ML-r2SCAN+rVV10 with HSE06 band edges gives Ni(111) on CaCO3(10−14) (calcite structure) a φBn of 3.71 eV.
ML-r2SCAN+rVV10 gives Cr1 F4 O2 Rh2 in C2/m, monoclinic an electron effective mass m* of 1.88 m_0.
ML-r2SCAN+rVV10 gives the As(0001)/monolayer Sb2Te3 junction an unrelaxed work of adhesion of 0.29 J/m^2.
ML-DD-RSH-CAM gives an O vacancy (VO) in triclinic Ag2Mo2O7 (remark: further charges may be stable) a (0/1+) thermodynamic transition level above the valence band edge of 3.13 eV.
an ML model of the study of adsorption in HSE06 (starting from r2SCAN's structures) predicts that the (110) surface of La1 Na1 Sn6 in Fm-3m, cubic has a hydrogen adsorption energy calculated with the HSE06 hybrid functional of 0.21 eV.
ML-r2SCAN+rVV10 gives ordered Cd0.5Hg0.5Te0.5S0.5 in P-3c1, trigonal (temperature: 300) an average lattice thermal conductivity κL at 300 K without isotope scattering (Boltzmann transport equation, r2SCAN) of 0.66 W/(m·K).
ML-DFT-r2SCAN predicts that Ba4 Ge3 Sr1 in I4/mcm, tetragonal has a formation energy of -0.65 eV per atom.
ML-DFT-r2SCAN gives a single Hg ↔ W site swap in Hg1 O4 W1 in Pnna, orthorhombic (charge: 0) a formation energy of a close antisite pair of 3.86 eV.
ML-DFT-HSE06 gives Na4In3Ge3O12Cl in P-43n a predicted bandgap of 4.48 eV.
ML-r2SCAN+rVV10 predicts that amorphous B40Ta36Sr24 oxynitride with 9% N (remark: a learned potential made the glass) has a mass density (ρ) of 5.38 g/cm^3.
ML-r2SCAN+rVV10 with HSE06 band edges gives monolayer WS2 on NbSe2 (remark: this method failed a lab check) a φBn of 1.75 eV.
ML-r2SCAN+rVV10 predicts that Hf1 O5 U1 in C2/c, monoclinic has a formation energy of -3.49 eV per atom.
ML-DFT-r2SCAN gives HfGa2 on ZnO(10-10) an interface energy per unit area of -1.17 J/m^2.
ML-DFT-PBEsol predicts that the (100) surface of HoMg6Sc9Ga in Pm has a vacuum work function of 3.42 eV.
ML-DFT-r2SCAN gives In5 O12 Sc3 in Ia-3d, cubic a formation energy of -2.37 eV per atom.
an ML model of a learned potential gives amorphous Se54Sc46 oxide a mass density (ρ) of 3.72 g/cm^3.